Estimates, from a fitted model

# ML-estimated forbidden gap [eV]; ML-estimated thermal conductivity [W/mK]; ML-estimated shear modulus [GPa]; ML-estimated bulk modulus B [GPa]
Cs7 Gd1 Mn1 S6 is 2.80 0.62 9.0 21.5
Br1 Gd1 Se1 is 2.97 1.4 16.2 31.8
Cu₀.₅Sn₀.₁₅Ge₀.₈₅Pb₁.₇₅S₄ is 1.52 0.58 18.8 38.2
Ir₀.₇Sn₀.₃O₂ is 1.00 33 92 264
tetragonal AgZn₂Ga₀.₅Al₀.₅Te₄ [I-42m] is 1.69 1.7 20.7 46.0
K2Zn3Te4 is 2.52 1.0 12.0 24.0
Y₀.₅₉Al₀.₄₁N is 3.13 4.3 83 152
LiZnAs₀.₀₈P₀.₉₂ is 2.01 5.9 55 63